Formula; Symmetry; System; Functional; Remark; Result
PdP2O6; C2/c, monoclinic; -; ML-r2SCAN+U shifted to the HSE06 gap; -; estimated blueshift of the absorption onset from the bandgap 0.210 eV
In5ZnBa6; Cmmm, orthorhombic; -; ML-DFT-r2SCAN; -; elastic modulus c11 50 GPa
AlCu2Ni5; I4/mmm, tetragonal; -; ML-DFT-r2SCAN; -; colour parameter L* 84.8
Cu(111)/PbTi3O7(100); -; -; ML-r2SCAN+rVV10; -; shortest nearest-neighbour distance across the interface 2.07 Å
Mg7Ca25O32; Fmmm, orthorhombic; at 300 K; ML-DFT-r2SCAN; -; median relaxation time of heat-carrying phonons 13.2 ps
Fe2ZnMg2CaF12; Cm, monoclinic; -; ML-DFT-r2SCAN; -; estimated ∂Eg/∂(ln V) -1.50 eV
InMn4B4; Immm, orthorhombic; -; ML-DFT-PBEsol; -; Fermi-level spin polarization magnitude 0.3 %
Na2GaBSe4; P-6m2; -; ML-DFT-r2SCAN; -; maximum longitudinal piezoelectric stress coefficient 0.31 C/m²
B-terminated CuAl2-structured Mo2B(001) with an Ag(111) overlayer; -; -; ML-r2SCAN+rVV10; this method failed a lab check; contact angle 17 °
CrAl5; P6322; -; ML-DFT-r2SCAN; -; elastic modulus c33 208 GPa
S63Ge28Sb9 glass; -; -; ML-r2SCAN+rVV10; a learned potential made the glass; mean coordination number (MCN) 2.6
VCaCsO4; Cmcm, orthorhombic; -; ML-DFT-r2SCAN; -; slope of Eg versus pressure 8 meV/GPa
Zr35Sn6Ge29; C2/m; -; ML-DFT-r2SCAN; -; cv at 298 K 0.273 J/g·K
In2ZnSiN4; P1, triclinic; -; ML-DFT-r2SCAN; -; maximum phonon wavenumber 868 cm-1
(NH4)2PaBr7; P21/c; -; ML-r2SCAN+rVV10 shifted to the HSE06 gap; -; photon energy hν at the 10 per micron onset of direct absorption 3.40 eV
RhFe4BaO7; P21, monoclinic; -; ML-r2SCAN+U; -; estimated ∂Eg/∂(ln V) 0.02 eV
BiAlMnF8; R-3, rhombohedral; -; ML-DFT-r2SCAN; -; m* of holes parallel to the (001) plane 14.0 m₀
Al3Sc5Y; C2, monoclinic; -; ML-DFT-r2SCAN; -; elastic modulus c11 131 GPa
Al0.4375Ga0.5625As0.8125Sb0.1875/Zn0.625Mg0.375Se0.75Te0.25 heterostructure, pseudomorphic on GaAs0.25Sb0.75(001); -; -; ML-HSE06 with spin–orbit coupling; -; estimated bandgap of Zn0.625Mg0.375Se0.75Te0.25 2.08 eV
MoK2I4O14; C2/c, monoclinic; -; ML-DFT-r2SCAN; -; modulus of hydrostatic compression 27 GPa
ZnBeU2O8; Pnnm, orthorhombic; -; ML-r2SCAN+U; -; maximum sphere-projected spin moment 0.89 μ_B
YKP4O12; C2/c, monoclinic; -; ML-r2SCAN and HSE06; -; infrared intensity IIR of the strongest IR-active phonon 2326 km/mol
NiCo2S4; Fd-3m; -; ML-DFT-r2SCAN; -; ε2 at 633 nm 19.6
Ag7Ni15Cu7Co3La2; P4/mmm, tetragonal; -; ML-DFT-r2SCAN; -; DOS at the Fermi level 0.680 per eV per atom